# Predictions of a model fitted to DFT for possibly hypothetical materials (not first-principles results)

Q: What does ML-r2SCAN give for Rh4Pt3Sn (C2/m)?
A: The minimum Drude plasma frequency over polarization directions is 3.5 eV.